ML-r²SCAN gives Zr<sub>6</sub>Bi<sub>2</sub>BC<sub>3</sub> (R-3m) a resistivity at 300 K of 25.4 μΩ cm.